compound; space group; functional; electron effective mass [electron masses]
Ag2HgThS4; Pmn2_1; ML-r2SCAN+rVV10; 0.29
Ba5Al3BiSbP5Se; R-3; ML-r2SCAN+rVV10; 0.68
CsZnSnCl5; C2/c; ML-r2SCAN+rVV10; 0.89
NiMn2Ag3(PO4)6; P1; ML-r2SCAN+U; 3.2
Ba8Zn2InSbO14; P-1; ML-DFT-r2SCAN; 0.47
LiSn2As3; Cc; ML-DFT-r2SCAN; 0.083
NaLi2NbS4; I-42m; ML-r2SCAN+rVV10; 1.28
CuAuGa2O4; P-6m2; ML-DFT-r2SCAN; 0.47
FrHPO3F; P-1; ML-DFT-r2SCAN; 0.45
NaLiO; P4/nmm; ML-DFT-r2SCAN; 0.47
YInN2O8; P3_1; ML-DFT-r2SCAN; 1.59
HgCd2ZnSe4; P-1; ML-HSE06 with spin-orbit coupling where it matters; 0.100
Sr4AsNTe; Cmcm; ML-r2SCAN+rVV10; 0.33
Mg6Al4Zn3GaAs11; Pm; ML-DFT-r2SCAN; 0.195
CsGdS2; R-3m; ML-r2SCAN+rVV10; 0.53
Li4Ni3Ti3Sb2O16; C2/m; ML-r2SCAN+U+rVV10; 1.35
Sr3CoN3; Cmcm; ML-DFT-r2SCAN; 2.33
Ba3Si2Se8; P31m; ML-r2SCAN+rVV10; 0.60
SrReF6; Pba2; ML-r2SCAN+U; 21.5
Na2SnPu3O12; R-3m; ML-DFT-r2SCAN; 5.0
Cs2ZrMo3O12; R-3m; ML-DFT-r2SCAN; 1.78
calcium sulphate; Pnma; ML-DFT-r2SCAN; 0.63
Na5GaS4; P21/m; ML-DFT-r2SCAN; 0.33
Li2Ti4Cr3Ge3O16; C2; ML-r2SCAN+U; 7.3